Estimates, from a fitted model

Columns: ML-estimated formation enthalpy [eV/atom]; ML-estimated volume modulus [GPa]; ML-estimated thermal conductivity λ [W/(m K)]; ML-estimated atomic volume Ω [Å^3]; ML-estimated rigidity modulus [gigapascals]
InBrS is -0.90 21.0 1.79 27.1 12.5
LiReS4 is -0.63 26.6 3.61 20.3 15.0
RbInO2 is -1.82 97 4.19 15.44 48.6
ZrI0.05Br3.05 is -1.61 15.7 1.43 31.5 8.7
O16ReTl9 is -0.93 113 1.82 14.47 31.9
Rh4La5 is -0.69 62 6.4 25.1 18.8
NbO4 is -1.84 32.1 3.24 14.78 22.8
Si2CrCl11 is -1.39 11.2 1.08 26.8 6.6
B2Pt is -0.08 274 40.7 9.63 97
HfAl1.98Zn1.02 is -0.44 110 64 16.67 78
LiS4Cl is -0.54 12.5 1.69 23.3 6.3
I4/mcm Tl2Fe is 0.24 52 8.0 21.1 17.6
Al4Si3 is -0.04 81 8.2 19.13 44.4
SrCe0.56Y0.44O2.975 is -3.54 110 2.95 15.43 57
Co2TiIn is -0.35 161 27.7 13.90 75
Gd5Bi3 is -0.93 57 1.92 29.9 29.1
VAsO4 is -1.93 59 3.31 12.05 43.8
S4SbRh is -0.40 44.1 5.7 20.2 28.5
Yb3Ni4 is -0.38 93 14.8 17.21 33.1
CsTi3Tl6F19 is -2.86 25.1 0.74 17.54 11.6
CaGd4Ti4HgO16 is -3.35 182 1.51 12.12 80
Fe2Yb is -0.09 97 13.5 16.15 42.7
MgAlH5 is -0.10 39.7 5.2 9.85 28.3
Er5Bi3 is -0.84 65 4.04 28.0 33.2